Machine-learning estimates, not calculations

## LaOS(111) on top of Si(100)
ML-r2SCAN+rVV10 results
separation work: 1.03 J/m^2

## Co2FeAl(111) on top of TaRu(101)
ML-r2SCAN+rVV10 results
separation work: 4.49 J/m^2